Estimated by a model fitted to DFT

Formula, Theory, Remark, Work of separation [J/m²]
cubic Pt(111) on top of rhombohedral RbHoSe2(10-14), estimated r2SCAN+rVV10, this method failed a lab check: work of separation, 1.44
hexagonal Hf2S(0001) on top of cubic KH(100), estimated r2SCAN+rVV10, this method failed a lab check: work of separation, 0.63